To the reader: each result here is what a machine-learned model estimates the named functional would give, not a calculation or measurement. Some random noise has been added.

For In(101) on rutile-type MgF2(110) with 5.1 P atoms per square nanometre where the two meet (remark: not checked against measurements), the estimated r2SCAN impurity-modified work of separation is 0.1 J/m².
For W(110) bonded to anti-CdI2-type Nb2C(0001) with 11.8 F atoms per square nanometre in between (remark: not checked against measurements), the relaxed film-substrate work of separation expected from estimated r2SCAN is about 0.2 J/m2.
At the estimated r2SCAN level, the relaxed interfacial work of separation for an overlayer of Zn(0001) on Al2O3(0001) (corundum structure) with 2/3 ML of Cl at the buried interface (remark: not checked against measurements) is 0.5 J/m2.
Property: relaxed film-substrate work of separation; system: a film of Pd(001) on YTaO4(010) (M′-fergusonite structure) with 1.1e15 atoms/cm² of O at the interface (remark: not checked against measurements); estimated r2SCAN value: 0.14 J/m².
The relaxed separation work (lower of the values for leaving the impurity on the film or on the substrate) obtained with estimated r2SCAN for the Ti(0001)/rutile-type SnO2(110) junction incorporating 9.3e14 atoms/cm² of Cr (remark: not checked against measurements) is about 5.1 J/m².
For the interfacial work of separation (both surfaces relaxed, impurity retained by the one that binds it more strongly) for the interface between Ru(0001) and baddeleyite-type HfO2(001) containing S at a dose of 1.0e15 cm^-2 (remark: this method failed a lab check: a work of adhesion's change between two substrates), the estimated r2SCAN+rVV10 value is 0.51 J/m2.
Next is the Pd(001)/W2C(111) (ζ-Fe2N structure) interface after the addition of O at an areal density of 9.2 nm^-2 (remark: not checked against measurements), where estimated r2SCAN puts the interfacial work of separation at about 0.9 J/m2.
Estimated relaxed work of adhesion for a film of W(110) on Nb2O5(110) (B-type pentoxide structure) with 0.15 ML of O at the interface (remark: this method failed a lab check: a work of adhesion's change between two substrates) (estimated r2SCAN+rVV10): 1.7 J/m².
[estimated r2SCAN+rVV10] The relaxed work of separation (cost per unit area of detaching the film, with the impurity on the more favourable face) for a layer of Ti(0001) on a substrate of Bi2O3(-101) (bismite structure) with P at 1.07 monolayer coverage sandwiched between them (remark: this method failed a lab check: a work of adhesion's change between two substrates) is about 0.8 J/m².
We report the estimated r2SCAN+rVV10 relaxed separation energy per unit area for B-ended VB2(0001) (aluminium diboride structure) coated with In(101), with a sheet density of 5.8e14 P atoms per cm² at the boundary (remark: this method has passed no lab check, and failed one on pairs that react) as about 1.24 J/m².
The estimated r2SCAN+rVV10 prediction for the relaxed work of separation (cost per unit area of detaching the film, with the impurity on the more favourable face) of the interface between Cu(111) and LiNbO3(11-20) (lithium niobate structure) containing 1/2 ML of B (remark: this method failed a lab check: a work of adhesion's change between two substrates) is about 1.3 J/m².
Note that the estimated r2SCAN relaxed interfacial work of separation for C40-type NbSi2(11-21) covered first with 11.2 atoms/nm² of B and then with Ag(001) (remark: not checked against measurements) is about 1.4 J/m2.
For the W(110)-on-C-ended ζ-Fe2N-type W2C(110) interface carrying 0.77 ML of Al (remark: this method has passed no lab check, and failed one on pairs that react), we find the estimated r2SCAN+rVV10 separation energy per unit area (after relaxation, impurity kept on the side that minimizes the energy) to be 3.2 J/m2.
